| Formula | Space group | Method | Remark | Result |
|---|---|---|---|---|
| amorphous Ge28Se56Si16 | - | ML-r2SCAN+rVV10 | a learned potential made the glass | formation energy -0.23 eV/atom |
| La2IrSi2 | C2/m | ML-r2SCAN | - | bulk modulus 82 GPa |
| tetragonal TeFe4Nb5 | P4/mmm, no. 123 | ML-r2SCAN | - | predicted band gap 0.00 eV |
| amorphous Si25S75 | - | ML-r2SCAN+D3 | a learned potential made the glass | formation energy -0.48 eV/atom |